Rough figures, taken from calculations and perturbed at random

bixbyite Y2O3, Ge at a site normally held by Y directly beside a single Ca atom replacing Y
functional: approximate HSE06
binding energy (positive if they attract) (Ca_Y(0) + Ge_Y(+1) → Ca_Y–Ge_Y(+1)): 0.63 eV

Si-I, In_Si substitutional defect immediately neighbouring interstitial Ni
functional: approximate HSE06
fixed-charge binding energy for In_Si(0) + Ni_i(0) → In_Si–Ni_i(0): 0.01 eV

hexagonal La2O3, Sr at a La site next to the O vacancy
functional: approximate HSE06
defect-pair binding energy for Sr_La(-1) + v_O(0) → Sr_La–v_O(-1): 0 eV

h-BN, 1NN complex of N occupying one B site with one H atom in an interstitial position
functional: approximate HSE06
remark: at or just beyond a band edge in HSE06
transition level below conduction band (+2/+1): 5.52 eV

monoclinic ZrO2, Cl substituting for O paired with Ga replacing a Zr atom
functional: approximate HSE06
remark: the host may rearrange around Cl_O–Ga_Zr(+4); the host may rearrange around Cl_O(+3); the host may rearrange around Ga_Zr(+1)
binding energy associated with Cl_O(+3) + Ga_Zr(+1) → Cl_O–Ga_Zr(+4): 2.62 eV

zinc-blende AlAs, Be substituting for Al paired with the Al vacancy
functional: approximate HSE06
remark: Be_Al–v_Al can rearrange into a lower defect; v_Al can rearrange into a lower defect
binding energy (positive if they attract) (Be_Al(-1) + v_Al(-1) → Be_Al–v_Al(-2)): -0.12 eV

theta-Al2O3, Al vacancy next to substitutional Hf on the Al site
functional: approximate HSE06
complex binding energy, Hf_Al(+1) + v_Al(0) → Hf_Al–v_Al(+1): 0.34 eV

3C-SiC, complex of a B atom occupying a Si site and the C vacancy
functional: approximate HSE06
reaction energy gain for B_Si(-1) + v_C(+2) → B_Si–v_C(+1): 2.44 eV

2H-MoS2, V_Mo defect in the first coordination shell of the Mo vacancy
functional: approximate HSE06
remark: v_Mo–v_Mo(-3) may not be converged; v_Mo–v_Mo can rearrange into a lower defect
-2/-3 charge-state transition energy above the VBM: 1.35 eV

wurtzite GaN, Ca on Ga's site next to Sc on Ga's site
functional: approximate HSE06
association energy for Ca_Ga(0) + Sc_Ga(0) → Ca_Ga–Sc_Ga(0): 0.45 eV

diamond-cubic Ge in Fd-3m, nearest-neighbour pair of N occupying one Ge site and the N_Ge substitutional defect
functional: approximate HSE06
energy gain upon N_Ge(0) + N_Ge(0) → N_Ge–N_Ge(0): 2.86 eV

wurtzite AlN, N vacancy paired with Mg substituting for Al at nearest-neighbour distance
functional: approximate HSE06
0/-1 thermodynamic level (from VBM): 4.91 eV